monoclinic Ra-Y compound RaY₆₃ (P2₁/m) by ML-r²SCAN => predicted band gap 0.00 eV
monolayer PtTe2 on In(101) by ML-r²SCAN+rVV10 with HSE06 band edges (remark: this method failed a lab check) => electron barrier 0.60 eV
In₀.₇₅Ga₀.₂₅As₀.₅P₀.₅/Al₀.₇₅Ga₀.₂₅As heterostructure, strained to InP (001) by ML-HSE06 with spin–orbit coupling (remark: this method failed a lab check) => hole barrier from the first layer into the second 0.05 eV
ZrNi/3C-SiC(001) stack by ML-r²SCAN with HSE06 band edges (remark: this method failed a lab check) => electron barrier 0.48 eV
cubic K₂HfTeO₆ (Fm3̄m) by ML-r²SCAN => mean electron mass 0.44 m_e
monoclinic Rb₃TlNp₂S₆ (rubidium thallium neptunium sulfide) (C2/m) by ML-r²SCAN and r²SCAN+rVV10 => static permittivity 13.9
amorphous Al-B-Zr-O (cation ratio Al:B:Zr = 56:37:7) by ML-r²SCAN (remark: a learned potential made the glass) => static dielectric constant 7.41
monoclinic In₃BiSbTe (Pm) by ML-r²SCAN, quasi-harmonic to first order => mean linear thermal expansion at 300 K by r2SCAN 12.8 10⁻⁶/K
amorphous Ge-Sr-O (cation ratio Ge:Sr = 92:8) by ML-r²SCAN (remark: a learned potential made the glass) => formation energy -2.18 eV/atom
monoclinic W₂AlB₂ (tungsten aluminum boride) (P2/m) by ML-r²SCAN => energy of formation -0.33 eV/atom
amorphous Si-Al-Mg-Sc-O (cation ratio Si:Al:Mg:Sc = 39:28:24:9) by ML-r²SCAN (remark: a learned potential made the glass) => formation energy -3.05 eV/atom
Ga(010) on top of NiSi(111) by ML-r²SCAN+rVV10 (remark: this method failed a lab check) => work of separation 2.34 J/m²
hexagonal NbSe₂ (niobium selenide) (P6̄2c), (0001) surface plane by ML-r²SCAN+D4 => surface energy 0.13 J/m2
monoclinic Ca₈Y₇Bi₈GaTe₃₂ (Cm) by ML-r²SCAN, quasi-harmonic to first order => mean linear thermal expansion at 300 K by r2SCAN 12.6 10⁻⁶/K
NbGe₂/α-Ga₂O₃(0001) stack by ML-r²SCAN with HSE06 band edges (remark: this method failed a lab check) => electron barrier 1.13 eV
tetragonal ordered Ge₀.₉Si₀.₁ (100) (I4̄), from the bulk band edges by ML-r²SCAN => ionization energy 4.82 eV
tetragonal Ta₆Cr₄RuO₂₂ (tantalum chromium ruthenium oxide) (P4₂/mnm) by ML-r²SCAN+U => bulk modulus 245 GPa
rhombohedral Au-In-Sn compound Au₆InSn (R3̄m) by ML-r²SCAN => plasma frequency 7.05 eV
monoclinic RbGaP₂ (rubidium gallium phosphide) (P2₁), missing Rb atom, in the growth limit that most favours this defect by ML-r²SCAN+rVV10 with HSE06 band edges (remark: further charges may be stable) => formation energy with Fermi level in mid gap 0.28 eV
cubic CaZrO₃ (calcium zirconium oxide) (Pm3̄m), (110) surface plane by ML-r²SCAN => ionization energy 6.13 eV
amorphous Fe-B-Ni-Ta (25 at.% B, 13 at.% Ni and 6 at.% Ta, balance Fe) by ML-r²SCAN (remark: a learned potential made the glass) => density 8.40 g/cm³
amorphous Hf-Ti-La-Ba-O (cation ratio Hf:Ti:La:Ba = 38:27:20:15) by ML-r²SCAN with HSE06's shift (remark: a learned potential made the glass; this method failed a lab check) => predicted Tauc gap 4.61 eV
cubic Cu-Hf-Ga compound Cu₂HfGa (Fm3̄m), one copper and one gallium atom with their lattice sites swapped, charge: 0 by ML-r²SCAN => energy to exchange two nearby atoms 1.14 eV
cubic InP (indium phosphide) (F4̄3m), substitutional Zn impurity at the In site by ML-HSE (remark: further charges may be stable) => transition level above valence band (0/-1) 0.04 eV